A machine-learned model estimated all of the following values to approximate the stated functional; they are not calculations or measurements. Some random noise has been added.

Property: pair binding energy (isolated defects minus complex) for neutral pair from neutral constituents; system: Al on Ce's site next to interstitial Ti in ceria (CeO2) (Fm-3m); surrogate HSE06 hybrid DFT value: 3.5 eV.
In surrogate HSE06 hybrid DFT, the binding energy E$_{b}$ for neutral defects (> 0 is attractive) associated with the complex formed by an Au-on-Ti substitution and a vacancy on the Sr sublattice in tetragonal SrTiO$_{3}$ (I4/mcm, tetragonal) is -0.22 eV.
The entry for a germanium-on-lanthanum substitution next to an oxygen monovacancy in hexagonal lanthanum oxide (P-3m1, no. 164) records the surrogate HSE06 hybrid DFT association energy for neutral defects (positive means attraction) as 2.0 eV.
For a system consisting of the 1NN complex of an adsorbed Ag atom with As at a site normally held by W in monolayer WSe₂ (remark: all defects neutral), the surrogate HSE06 hybrid DFT defect-defect binding energy is about 1.9 eV.
Within surrogate HSE06 hybrid DFT, the binding energy (positive if they attract) (between neutral defects) for Cl_F–C_F in cubic CaF2 comes to 0.8 eV.
The surrogate HSE06 hybrid DFT prediction for the binding energy E_b for neutral pair from neutral constituents (> 0 is attractive) of a Si–Cu defect pair (Si_O–Cu_i) in cubic O3Y2 (Ia-3, #206) is 3.9 eV.
Result for Ta_Si-Ru_Si in zincblende silicon carbide, surrogate HSE06 hybrid DFT level, E_bind for neutral defects (positive = bound): about 1.8 eV.
The predicted pairing energy (neutral pair from neutral constituents, positive = bound) for V(S)–Cr(i) in 2H-tungsten(IV) sulfide, using surrogate HSE06 hybrid DFT, is 1.61 eV.
In the surrogate HSE06 hybrid DFT description of Hf on W's site next to S on Se's site in 2H-WSe2 (P63/mmc), the association energy (energy released on pairing) for neutral defects is 0.6 eV.
Modelling the C–La complex (C_{Ti}–La_{Ti}) in anatase titanium dioxide with surrogate HSE06 hybrid DFT, one finds that the binding energy of the complex (neutral pair from neutral constituents, positive means attraction) is 1.3 eV.
Surrogate HSE06 hybrid DFT predicts the pair binding energy (neutral defects, positive means attraction) for a Cd-for-Si substitution neighboring a Cd-for-Si substitution in beta-trisilicon tetranitride to be -0.14 eV.
The table lists the surrogate HSE06 hybrid DFT binding energy (positive if bound) for neutral pair from neutral constituents for the (S<sub>O</sub>–V<sub>O</sub>) defect complex in bixbyite indium(III) oxide as 1.0 eV.
Surrogate HSE06 hybrid DFT predicts the association energy (neutral defects, positive means attraction) for Hf_i-Fe_i in ceria (CeO2) to be 0.6 eV.
Modelling B incorporated on the Ca sublattice paired with interstitial Ta (B_Ca–Ta_i) in fluorite CaF2 with surrogate HSE06 hybrid DFT, one finds that the pair binding energy (positive if bound) for neutral defects is 2.1 eV.
The table lists the surrogate HSE06 hybrid DFT binding energy (neutral defects, energy released on pairing) for a vacancy–Mn defect pair (Vac_Si–Mn_Si) in β-Si3N4 as 2.81 eV.
For reference, the surrogate HSE06 hybrid DFT E_bind (energy released on pairing) for neutral pair from neutral constituents for Sb on O's site next to interstitial Hf in theta-Al2O3 (C2/m) is 5.3 eV.
The defect-pair binding energy (all species neutral, positive for attraction) for the 1NN complex of one Sb atom in place of a host Mo atom with substitutional Au on the Mo site in monolayer MoSe₂, according to surrogate HSE06 hybrid DFT, is 1.6 eV.
